Output of a DFT surrogate for known or invented materials.

orthorhombic Li<sub>2</sub>SrO<sub>2</sub> in Pnma, migration of the Sr vacancy, ion charge: 1, path: the easiest
functional: ML-HSE06 on a learned potential's paths
migration barrier: 1.3 eV

orthorhombic barium zirconate in Pnma, migration of the O vacancy, ion charge: -2, path: the easiest
functional: ML-HSE06 on a learned potential's paths
migration barrier: 0.6 eV